Compound, Symmetry, Theory, Remark, Predicted electronic band gap [eV]
barium vanadium nitride (Ba2VN3), P-1, ML-DFT-HSE06, -, 2.40
Sc6Te2Se4SO2, Pnma, ML-DFT-HSE06, -, 1.30
francium gadolinium indium oxide (Fr2GdInO4), P-3m1, ML-DFT-HSE06, -, 3.06
rhodium gold germanide (Rh3AuGe2), Pmc21, ML-DFT-HSE06, -, 0.00
zinc gallium antimonide (Zn3GaSb6), Fddd, ML-DFT-HSE06, -, 0.00
mercury aluminum sulfide (Hg5Al2S8), I-4m2, ML-DFT-HSE06, -, 1.67
Sr3ScSn2O9, P-3m1, ML-DFT-HSE06, -, 0.00
LiMg2IrO6, P21/c, ML-DFT-HSE06, -, 0.74
sodium yttrium tin selenide (NaYSnSe4), P4212, ML-DFT-HSE06, -, 1.51
InMn5(PO4)6, P1, ML-DFT-HSE06, -, 1.87
cesium sodium yttrium bromide (Cs2NaYBr6), P21/c, ML-DFT-HSE06, -, 5.64
Al2SiS5, C2/m, ML-DD-r2SCANH with spin-orbit coupling, -, 3.67
Sc13NbGe7Fe7, R3, ML-DFT-HSE06, -, 0.00
ordered Na1.5Li1.5Sb, Cmce, ML-DD-RSH-CAM with spin-orbit coupling, -, 1.46
calcium zirconium nitride (Ca4ZrN4), P-1, ML-HSE06+D3, -, 2.25
magnesium tin selenide (MgSn2Se4), C2, ML-DFT-HSE06, -, 1.13
LuSc2Tl5Cd7Te16, C2/m, ML-DFT-HSE06, -, 0.87
Co4Si3, I-43d, ML-DFT-HSE06, -, 0.00
Zr9BN13, P1, ML-DFT-HSE06, -, 1.86
sodium strontium vanadium oxide (Na2SrV4O12), P4/nbm, ML-G0W0 with spin-orbit coupling, -, 5.57
calcium lead zirconium oxide (Ca2PbZrO6), P21/c, ML-DFT-HSE06, -, 3.82
BaBiSi, P213, ML-DFT-HSE06, -, 0.00
BaCa4Ge2N6, I4/mmm, ML-DFT-HSE06, -, 2.89
BaCaNdBiO6, P2/m, an ML model of an optimally tuned hybrid with spin-orbit coupling, 4f levels left out, 4.14